Neural-network predictions for real and hypothetical materials (not simulated directly).

Task: estimate the ML-r²SCAN+rVV10 result for Sr3Sc2UP6 [C2/m] (at 300 K).
Answer: isotopically pure lattice thermal conductivity 7.7 W/(m K)

Task: estimate the ML-r²SCAN+rVV10 result for a-Se0.49As0.43S0.08 (remark: a learned potential made the glass).
Answer: density 4.27 g/cm³